Estimates for ideal, clean interfaces

When BeSe (110) covered by RuIn3 (101) is calculated with estimated r²SCAN+rVV10, the work of separation is 0.83 J/m². We ran estimated r²SCAN+rVV10 on Pnma FeB(110) on Fm-3m Li2Se(110) (remark: this method failed a lab check: work of separation) and found that its work of separation is 1.13 J/m².